1. AgAu₂Re₄ in R3̄m: ML-r²SCAN shear elastic modulus 67 GPa
2. rock salt-structured VC (001)–Mo (110) interface: ML-r²SCAN+rVV10 (remark: this method failed a lab check) reversible work per unit area to separate the interface into two free surfaces 4.11 J/m^2
3. Ta₆RuRh₅ (010) surface in Immm: ML-r²SCAN work function Φ 4.51 eV
4. Zr (0001) contact to 1L Sb₂Te₃: ML-r²SCAN+rVV10 energy per unit area to separate the interface into unrelaxed slabs 3.86 J/m^2
5. β-Al₁.₅In₀.₂₅Ga₀.₂₅O₃/β-AlInₓGa₁₋ₓO₃ (x = 0.25) heterojunction, coherently strained to (010)-oriented β-Ga₂O₃: an ML model of a dielectric-dependent hybrid + SOC (remark: this method failed a lab check) band offset VBM(β-Al₁.₅In₀.₂₅Ga₀.₂₅O₃) − VBM(β-AlIn₀.₂₅Ga₀.₇₅O₃) -0.11 eV
6. Na₃LiInSe₃O₃ in Cm: ML-r²SCAN and r²SCAN+rVV10 electronic dielectric constant 4.52
7. zinc metatitanate in R3̄: ML-r²SCAN electronic dielectric constant 5.28
8. SrCaNI in R3m: ML-r²SCAN average electron effective mass 0.58 m₀
9. hafnium(IV) oxide (110) surface in C2/m: ML-r²SCAN adsorption energy E_ads of H at the r2SCAN level 1.39 eV
10. Mg3UNb6Co3Ir3 in Cmm2: ML-r²SCAN α_V/3 at 300 K 7.5 10⁻⁶/K
11. BaAg₂MgV₂O₈ in P3̄, vanadium-site Si (Si_V): ML-r²SCAN with HSE06 band edges (remark: further charges may be stable) trap level E_t − E_v (-/0) 1.11 eV
12. KLi₃ThO₄ in P1̄, O-site F (FO): ML-r²SCAN+rVV10 with HSE06 band edges (remark: further charges may be stable) trap level E_t − E_v (-/0) 5.36 eV
13. a-SiO₂/a-HfO₂ interface with Ge–Ga oxide interlayer (cation ratio 75:25): ML-r²SCAN (remark: a learned potential made the glass; this method failed a lab check; the HfO2 is largely crystalline) gate threshold voltage shift -0.006 V
14. La₂Co₂CuGe₇Rh₂₁ (102) surface in Pmma: ML-r²SCAN+rVV10 surface energy γ 2.18 J/m^2
15. glassy silicon phosphorus boron aluminum oxide (Si₀.₃₈P₀.₃₁B₀.₁₆Al₀.₁₅O₂): ML-r²SCAN+rVV10 (remark: a learned potential made the glass) mass density (ρ) 2.28 g/cm³
16. GdMgTi₂Au₃O₁₁ in I2₁2₁2₁: ML-r²SCAN (remark: without LO-TO splitting) ω_max(Γ) 745 cm-1